Surrogate-model predictions

P4/nmm SmSF(001) on P-4m2 InGaSb2(001) [zincblende (100)] | surrogate r2SCAN+rVV10 | work of separation 0.44 J/m²
W(110) (Im-3m) on a rhombohedral CuCrO2(1-102) substrate | surrogate r2SCAN+rVV10 (remark: this method failed a lab check: work of separation) | work of separation 2.3 J/m²